{"formula": "Be₄Rb₂O₉", "sg": "No. 15", "xc": "ML-r2SCAN+U", "hole mass [m_e]": 9}
{"formula": "Sc₆NbHSe₄S₇", "sg": "No. 160", "xc": "ML-r2SCAN and r2SCAN+rVV10", "static dielectric constant": 21}
{"formula": "TiSb on N-terminated diamond(001)", "xc": "ML-r2SCAN with HSE06 band edges", "remark": "this method failed a lab check", "electron barrier [eV]": 3.3}
{"formula": "HfNiAuZn", "sg": "No. 119", "xc": "ML-DFT-r2SCAN", "predicted band gap [eV]": 0.0}
{"formula": "(0 0 1)-oriented CuZnP₂O₇ surface", "sg": "No. 2", "xc": "ML-RPBE", "adsorption energy of CO by RPBE [eV]": -0.3}
{"formula": "K4Ag2InAlAs4", "sg": "I222", "xc": "ML-DFT-r2SCAN", "electronic permittivity by r2SCAN": 8.0}
{"formula": "Sr₃Au₄Te₄", "sg": "No. 194", "xc": "ML-DFT-r2SCAN", "shear modulus [GPa]": 18}
{"formula": "Ba(110) coating on InTaO₄(010)", "xc": "ML-r2SCAN+rVV10", "remark": "this method failed a lab check", "work of separation [J/m²]": 1.9}
{"formula": "tetragonal NbP(101)/tetragonal Zr₃GeO₈(001) contact", "xc": "ML-r2SCAN+rVV10 with HSE06 band edges", "remark": "this method failed a lab check", "electron barrier [eV]": 1.4}
{"formula": "Ca₂AgF₆", "sg": "No. 136", "xc": "ML-DFT-r2SCAN", "shear modulus [GPa]": 20}
{"formula": "Al₀.₅₆₂₅Ga₀.₄₃₇₅N/In₀.₂₅Al₀.₃₇₅Ga₀.₃₇₅N heterojunction grown on ZnO(0001)", "xc": "ML-HSE06 + spin-orbit coupling", "remark": "this method failed a lab check", "electron barrier from the first layer into the second [eV]": -0.8}
{"formula": "GaAs₀.₇₅Sb₀.₂₅/In₀.₀₆₂₅Al₀.₉₃₇₅As heterojunction grown on GaAs(001)", "xc": "ML-HSE06 + spin-orbit coupling", "remark": "this method failed a lab check", "hole barrier from the first layer into the second [eV]": 0.9}